Machine-learning estimates, not calculations

crystal & method & remark & work of separation [J/m²] \\
\hline
film of B13C2 (01-12) (R-3m) on Ba3As2O8 (0001) (R-3m) & estimated r2SCAN+rVV10 & this method failed a lab check: work of separation & 0.9 \\
film of Mo2C (101) (Pbcn) on K3Sb (10-10) (P6_3/mmc) & estimated r2SCAN+rVV10 & this method failed a lab check: work of separation & 1.19 \\
film of SrBi2Ta2O9 (100) (Cmc2_1) on RbLaO2 (10-14) (R-3m) & estimated r2SCAN+rVV10 & - & 1.24 \\
Im-3m Nb(100) on P312 SrGeTeO6(11-20) & estimated r2SCAN+rVV10 & this method failed a lab check: work of separation & 3.87 \\
P4/mmm FeNi(101) on P-31m BaSb2O6(11-20) & estimated r2SCAN+rVV10 & this method failed a lab check: work of separation & 2.8 \\
film of Pt2Si (100) (I4/mmm) on Cr5B3 (001) (I4/mcm) & estimated r2SCAN+rVV10 & - & 4.63 \\
film of YGe (111) (Cmcm) on MgAl2Se4 (0001) (R-3m) & estimated r2SCAN+rVV10 & this method failed a lab check: work of separation & 0.41 \\
Ti(0001) on LaAlO3(10−10) (rhombohedral perovskite structure) & estimated r2SCAN+rVV10 & this method failed a lab check: a work of adhesion's change between two substrates & 2.23 \\
film of GdVO4 (100) (I4_1/amd) on TbAsO4 (100) (I4_1/amd) & estimated r2SCAN+rVV10 & - & 1.66 \\
film of ZrS (001) (P4/nmm) on AuZn (100) (Pm-3m) & estimated r2SCAN+rVV10 & - & 0.98 \\
film of Co (10-11) (P6_3/mmc) on Ag2SO4 (001) (Fddd) & estimated r2SCAN+rVV10 & this method failed a lab check: work of separation & 1.43 \\
P42/mnm IrO2(101) on P63/mmc AlTi4N3(0001) & estimated r2SCAN+rVV10 & - & 6.32 \\